Crystal & Symmetry & Theory & Remark & Highest zone-center phonon [cm⁻¹] \\
\hline
monoclinic Cs$_2$CdO$_2$ & C2/m, No. 12 & ML-r2SCAN & without LO-TO splitting & 520 \\
monoclinic Ca$_5$Ti$_6$GeSb$_2$O$_{12}$ & C2/m, No. 12 & ML-r2SCANh & without LO-TO splitting & 714 \\
CuAsS4 & C2/c & ML-r2SCAN+rVV10 & without LO-TO splitting & 461 \\
tetragonal HfNCl & P4/nmm, No. 129 & ML-r2SCAN & without LO-TO splitting & 715 \\
orthorhombic EuB & Cmcm, No. 63 & ML-r2SCAN & without LO-TO splitting & 1099 \\
monoclinic BaBr$_2$·2H$_2$O & C2/c, No. 15 & ML-r2SCAN & without LO-TO splitting & 3663 \\
tetragonal TiCrK2F8 & P42/mmc, #131 & ML-r2SCAN+U+rVV10 & without LO-TO splitting & 635 \\
tetragonal FrKBa$_4$Na$_2$SeS$_5$ & P4mm, No. 99 & ML-r2SCAN+rVV10 & without LO-TO splitting & 250 \\
NbAl3Si2Hg2H2O14 & P-1 & ML-r2SCAN & without LO-TO splitting & 3357 \\
monoclinic RaSrSiAs$_2$PdS$_8$ & Pc, No. 7 & ML-r2SCAN+rVV10 & without LO-TO splitting & 556 \\
SrMg14FeO16 & Pmmm & ML-r2SCAN+U & without LO-TO splitting & 698 \\
monoclinic Sr$_3$B$_2$S$_6$ & C2/c, No. 15 & ML-r2SCAN & without LO-TO splitting & 865 \\
tetragonal CsBO$_2$ & P4$_1$2$_1$2, No. 92 & ML-r2SCAN & without LO-TO splitting & 1434 \\
rhombohedral Na$_3$MgRhO$_6$ & R$\bar{3}$c, No. 167 & ML-r2SCAN & without LO-TO splitting & 685 \\
Sb2O5 & P21/m & ML-r2SCAN+rVV10 & without LO-TO splitting & 885 \\
tetragonal Ba$_8$Mg$_2$Si$_3$GeAs$_{12}$ & I$\bar{4}$, No. 82 & ML-r2SCAN & without LO-TO splitting & 385 \\
Ca3GaAs3 & Pnma & ML-r2SCAN & without LO-TO splitting & 264 \\
orthorhombic CH$_{10}$AlFN$_2$O$_6$Sb$_2$ & Cmcm, No. 63 & ML-r2SCAN+rVV10 & without LO-TO splitting & 3722 \\
cubic AuMn3N & Pm-3m, #221 & ML-r2SCAN & without LO-TO splitting & 592 \\
cubic TbB & F$\bar{4}$3m, No. 216 & ML-HSEsol & without LO-TO splitting & 782 \\
cubic Ge$_4$N$_3$ & I2$_1$3, No. 199 & ML-r2SCANh & without LO-TO splitting & 705 \\
monoclinic CsAs$_3$O$_8$ & C2/c, No. 15 & ML-r2SCAN & without LO-TO splitting & 938 \\
tetragonal FeS & P4$_2$/mmc, No. 131 & ML-r2SCAN & without LO-TO splitting & 358 \\
Y3In3HfBi8 & R-3m & ML-r2SCAN+rVV10 & without LO-TO splitting & 157 \\